Surrogate-model predictions

[ML-predicted HSE06] YOF (R-3m), interstitial Pt diffusion, rhombohedral, charge 0: migration barrier = 1.41 eV
[ML-r2SCAN] GaP, +1 state of mobile interstitial Au, zinc-blende: diffusion barrier = 0.52 eV
[ML-HSE06] crystalline InGaZnO4, with Ga and Zn ordered in rows, P(i) [+3]: kinetic barrier to long-range diffusion = 1.63 eV
[estimated DFT-r2SCAN] cubic SiC (F-43m, No. 216), vanadium hopping between interstitial positions, 3C, q=+1: migration barrier = 2.76 eV
[ML-predicted r2SCAN] GeO2, interstitially diffusing Pd carrying total charge +4, rutile: kinetic barrier to long-range diffusion = 1.98 eV
[ML-r2SCAN] silicon, Be on the Si site paired with a Si vacancy [0]: rate-limiting migration barrier = 1.71 eV
[ML-r2SCAN] TiSi2, O_int, C54: migration barrier = 1.05 eV
[estimated r2SCAN] garnet Y3Al5O12, +2 state of the interstitial Ru atom: migration energy = 1.53 eV